Estimates, from a fitted model

Columns: ML-estimated Debye temperature [kelvin]; ML-estimated formation energy [eV/atom]; ML-estimated volume per atom [Å³]
Mn<sub>7</sub>B<sub>3</sub> = 670 -0.31 9.37
MnGa2 = 380 -0.19 15.93
Ti<sub>3</sub>AlZrO = 440 -1.2 15.18
Fe<sub>0.53</sub>W<sub>0.47</sub>B<sub>2</sub> = 700 -0.31 8.29
K<sub>2</sub>TaBiMoO<sub>8</sub> = 300 -2.3 15.77
ZrAs<sub>1.58</sub>Te<sub>0.0117</sub>Se<sub>0.3783</sub> = 360 -1.1 19.42
Al<sub>2</sub>V = 600 -0.24 14.70
Nb<sub>0.07</sub>Ti<sub>0.93</sub>Se<sub>2</sub> = 230 -1.2 21.7
MgBaSi<sub>2</sub>P<sub>4</sub> = 360 -0.71 22.3
ZnGeSb2 = 260 -0.08 28.1
Fe<sub>3</sub>Ir = 350 -0.07 12.90
SrCu3Ru4O12 (Im-3) = 490 -1.3 10.38
EuSi<sub>2</sub>GeW<sub>2</sub> = 310 -0.42 18.08
AlPd<sub>2</sub>Mn<sub>2</sub> = 290 -0.52 15.10
SnCl<sub>4</sub> (tetrachlorostannane) = 130 -1.1 31.7
Te(SeO<sub>3</sub>)<sub>2</sub> = 230 -0.9 14.87
AgEuTeSe = 160 -1.2 26.5
Sm<sub>2</sub>Hf<sub>2</sub>O<sub>7</sub> = 460 -3.8 13.51
Si<sub>1.9</sub>Ge<sub>0.1</sub>N (I4/mmm, No. 139) = 670 -0.34 13.96
Ta<sub>2</sub>V<sub>3.5</sub>Si<sub>0.5</sub> = 360 -0.22 14.96
V<sub>2</sub>Ge<sub>0.3</sub>Al<sub>0.7</sub>C = 640 -0.51 11.86
Hf<sub>3</sub>Ti<sub>9</sub>InCN<sub>7</sub> = 520 -1.5 12.33
YCu<sub>2</sub>Ce<sub>2</sub>S<sub>2</sub>O<sub>4</sub> = 350 -2.7 15.57
CePt<sub>4.92</sub>Pd<sub>0.08</sub> = 270 -0.63 18.11